a-B14Co75La11 by ML-DFT (r2SCAN) (remark: a learned potential made the glass) => formation energy per atom (E_form) 0.0 eV per atom